Machine-learning estimates, not calculations

* HfTe2(0001) on a Tl2PtCl6(111) substrate: ML-r²SCAN+rVV10 (remark: this method failed a lab check: work of separation) interface separation energy 0.3 J/m^2